Estimates for ideal, clean interfaces

[ML-predicted r²SCAN+rVV10] K (110)/berlinite-structured AlPO4 (10−12) interface (remark: this method failed a lab check: a work of adhesion's change between two substrates): work of separation = 0.52 J m⁻²
[ML-predicted r²SCAN+rVV10] Ti3InN (100) (Pm-3m)/RuGa2 (111) (Fddd) (remark: this method failed a lab check: work of separation): work of separation = 2.65 J m⁻²